These calculated values have been blurred a little, so none is exact

compound	space group	case	functional	remark	result
Hf0.5Zr0.5O2 in hafnia's polar orthorhombic form, with Hf and Zr in alternate (001) planes	-	1NN complex of the H_i defect with the Ti-on-Hf substitution	approximate HSE06	-	position of the 0/-2 level above the VBM 4.48 eV
bixbyite In2O3	Ia-3	W in place of one In atom beside Sn at an In site	approximate HSE06	-	+4/+3 thermodynamic level (from VBM) 2.39 eV
hafnon, HfSiO4	-	first-neighbour pair formed by the N-on-O substitution and substitutional N on the O site	approximate HSE06	-	binding energy of the neutral pair 1.2 eV
α-quartz SiO2	-	Hf on Si's site next to interstitial Na	approximate HSE06	-	stabilization energy of the pair in Hf_Si(0) + Na_i(+1) → Hf_Si–Na_i(+1) -0.1 eV
romarchite (SnO)	-	nearest-neighbor pair of an O vacancy and a vacancy on the O site	approximate HSE06	-	thermodynamic charge transition level (+2/0) from the valence band 0.55 eV
bcc Ta	-	H interstitial	approximate r2SCAN	-	activation energy for migration (in all three dimensions) 0.59 eV
SiC	F-43m	S interstitial [0], 3C	approximate HSE06	r2SCAN's barrier changed by +0.32 eV from the smaller supercell to the larger, so it may not be converged in the cell's size	migration barrier (in all three dimensions) 0.85 eV
wurtzite AlN	P63mc	one H atom in an interstitial position adjacent to the Ti-on-Al substitution	approximate HSE06	-	binding energy (positive if they attract) (Fermi level at mid-gap) 0.56 eV
cubic Sc2O3	Ia-3	complex of a single N atom replacing O and Zr occupying one Sc site at nearest-neighbour separation	approximate HSE06	-	transition level above valence band (+2/+1) 1.27 eV
zircon, ZrSiO4	-	nearest-neighbour pair of N substituting for O and La occupying one Zr site	approximate HSE06	La_Zr–N_O(+5) may not be converged; the host may rearrange around La_Zr–N_O(+5); N_O(+5) can rearrange into a lower defect; N_O(+5) may not be converged; the host may rearrange around N_O(+5)	binding energy (positive if they attract) (La_Zr(0) + N_O(+5) → La_Zr–N_O(+5)) 1.11 eV
monoclinic HfO2	-	Si on Hf's site next to interstitial F	approximate HSE06	Si_Hf–F_i can rearrange into a lower defect; F_i can rearrange into a lower defect	Fermi-level-dependent binding energy at mid-gap 0.58 eV
beta-Ga2O3	C2/m	complex of substitutional Si on the Ga sublattice and interstitial O	approximate HSE06	-	binding energy (positive if they attract) (Fermi level at mid-gap) 0.46 eV
α-CaF2	-	1NN complex of interstitial H with an empty Ca lattice site	approximate HSE06	-	binding energy of the -1 complex 2.47 eV
zinc-blende GaAs	-	complex of substitutional Sn on the Ga site and a single N atom replacing As at nearest-neighbour separation	approximate HSE06	-	+1/0 thermodynamic level (from VBM) 1.23 eV
diamond cubic Si	Fd-3m	B on Si's site next to interstitial Si	approximate HSE06	-	ε(+1/-1) measured down from the conduction band edge 0.09 eV
wurtzite GaN	-	Al replacing a Ga atom next to a Ga vacancy	approximate HSE06	-	binding energy (positive if they attract) (Al_Ga(0) + v_Ga(0) → Al_Ga–v_Ga(0)) -0.12 eV
2H-WSe2	-	V_W vacancy beside phosphorus at a selenium site	approximate HSE06	P_Se–v_W can rearrange into a lower defect	pair binding energy (P_Se(-1) + v_W(-1) → P_Se–v_W(-2)) -0.28 eV
zinc-blende GaP	F-43m	Si on Ga's site next to a vacancy of P	approximate HSE06	Si_Ga–v_P can rearrange into a lower defect; v_P(-3) can rearrange into a lower defect; v_P can rearrange into a lower defect; a lower state of v_P(-3) may be missing	binding energy when E_F lies at the conduction band's bottom 0.79 eV
monoclinic ZrO2	-	Sr_Zr-Ta_Zr complex	approximate HSE06	-	binding energy associated with Sr_Zr(-2) + Ta_Zr(0) → Sr_Zr–Ta_Zr(-2) 0.27 eV
Al2O3	-	0 state of interstitial Ge, corundum	approximate r2SCAN	-	migration barrier (within the (0 0 1) plane) 2.22 eV
rock-salt MgO	-	Al_Mg-F_O pair	approximate HSE06	-	E(+2/0) − E_VBM 5.79 eV
β-Si3N4	-	Al occupying one Si site and an empty N lattice site side by side	approximate HSE06	-	E(-1/-2) − E_VBM 3.72 eV
2H-WS2	P63/mmc	Re substituting for W immediately neighbouring a vacant W site	approximate HSE06	Re_W–v_W(-3) may not be converged; the donor level of Re_W is probably too deep; v_W(-3) may not be converged	binding energy (attraction positive) for Re_W(0) + v_W(-3) → Re_W–v_W(-3) 0.78 eV
BAs	F-43m	Si in interstitial configuration in charge state 0, zinc-blende	approximate r2SCAN	-	diffusion barrier (in all three dimensions) 1.6 eV
rutile TiO2	-	nearest-neighbour configuration of a vacant O site and the Al_Ti substitutional defect	approximate HSE06	sensitive to the host's soft mode	binding energy (positive if they attract) (between neutral defects) 3.28 eV
zinc-blende BN	-	oxygen substituting for nitrogen	approximate HSE06	-	energy of the +1/-1 transition below the conduction band bottom 1.1 eV
zincite (ZnO)	-	Ag_Zn-F_O complex	approximate HSE06	-	E(+1/0) − E_VBM 0.52 eV
SnO2	P42/mnm	interstitial Li carrying total charge +1, rutile	approximate r2SCAN	-	migration barrier (along [0 0 1]) 0.01 eV
ZnSe	F-43m	As interstitial carrying total charge -1, zinc-blende	approximate HSE06	In r2SCAN, at the highest saddle, a mostly filled level lies 0.18 eV above the host's conduction edge, so with that method's gap the defect may not hold this charge there	long-range migration barrier (in all three dimensions) 0.73 eV
crystalline InGaZnO4, with Ga and Zn ordered in rows	-	complex of a single W atom replacing In and an empty Zn lattice site at nearest-neighbour separation	approximate HSE06	the host may rearrange around v_Zn(0)	binding energy (positive if they attract) (between neutral defects) 4.84 eV